{"formula": "ThTiSe₄", "sg": "Cmcm, No. 63", "xc": "ML-r2SCAN+rVV10", "conduction-band effective mass [mₑ]": 1.21}
{"formula": "Y3In4Al", "sg": "Pmmm", "case": "(011) surface", "xc": "ML-r²SCAN", "work function Φ [eV]": 3.67}
{"formula": "Y12Mg3Sc2Fe6Ir8", "sg": "P4/mmm", "xc": "ML-r²SCAN", "compression modulus [GPa]": 90}
{"formula": "Ba₃Al₄O₉", "sg": "P1̄, No. 2", "case": "substitutional Si on the Al site (Si(Al))", "xc": "ML-HSE", "remark": "further charges may be stable", "ε(+/0) − Ev [eV]": 5.25}
{"formula": "ScGaTe3", "sg": "Cmc21", "xc": "ML-GGA-PBEsol", "estimated band gap [eV]": 0.24}
{"formula": "Al₀.₆₈₇₅In₀.₃₁₂₅As/AlSb₀.₆₈₇₅As₀.₃₁₂₅ on GaSb(001)", "xc": "ML-HSE06 with spin–orbit coupling", "remark": "this method failed a lab check", "conduction band offset of AlAs₀.₃₁₂₅Sb₀.₆₈₇₅ with respect to In₀.₃₁₂₅Al₀.₆₈₇₅As [eV]": 0.36}
{"formula": "Al(111) (Fm3̄m) deposited on Fe₄N(111) (Pm3̄m)", "xc": "ML-r2SCAN+rVV10", "remark": "this method failed a lab check", "work of separation [J/m2]": 3.90}
{"formula": "Ba2Fe2Te5", "sg": "P21", "case": "(102) surface", "xc": "ML-r²SCAN", "γ_surf [J/m2]": 0.26}
{"formula": "melt-quenched amorphous Se-Te-Sb (45 at.% Te and 9 at.% Sb, balance Se)", "xc": "ML-r²SCAN", "remark": "a learned potential made the glass", "zero-frequency dielectric constant": 27.7}
{"formula": "Ge₇SiO₁₆", "sg": "Pmmm, No. 47", "xc": "ML-HSE", "ε∞": 3.72}
{"formula": "Ni(001)/MgB-terminated MgB₂(101̄4)", "xc": "ML-r2SCAN+rVV10", "remark": "this method failed a lab check", "work of separation [J/m2]": 3.49}
{"formula": "β-Al₀.₂₅In₀.₅Ga₁.₂₅O₃/β-In₀.₅Al₀.₅GaO₃ on β-Al₀.₅Ga₁.₅O₃(001)", "xc": "an ML model of a dielectric-dependent hybrid with spin–orbit coupling", "remark": "this method failed a lab check", "valence band offset of β-Al₀.₂₅In₀.₅Ga₁.₂₅O₃ with respect to β-Al₀.₅In₀.₅GaO₃ [eV]": -0.04}
{"formula": "MgMnSi2O6", "sg": "C2/c", "xc": "ML-HSE", "ε∞": 2.81}
{"formula": "Ca₂GeSe₄", "sg": "Ama2, No. 40", "case": "neutral Se-site vacancy (V(Se)), Se-rich", "xc": "ML-HSE", "defect formation energy [eV]": 1.83}
{"formula": "KF(100) (Fm3̄m) deposited on AlP(100) (F4̄3m)", "xc": "ML-r2SCAN+rVV10", "remark": "this method failed a lab check", "work of separation [J/m2]": 0.85}
{"formula": "GeBPO5", "sg": "C2/c", "case": "Ge and B on each other's sites, charge: 0", "xc": "ML-r²SCAN", "E_f (close antisite pair) [eV]": 2.38}